Rough figures, taken from calculations and perturbed at random

[approximate HSE06] polar orthorhombic HfO2 (Pca21), C on O's site next to C on O's site (remark: the host may rearrange around C_O–C_O(+6); C_O–C_O(+6) may not be converged; a level of C_O–C_O may be missing): binding energy (positive if they attract) (C_O(+3) + C_O(+3) → C_O–C_O(+6)) = 2 eV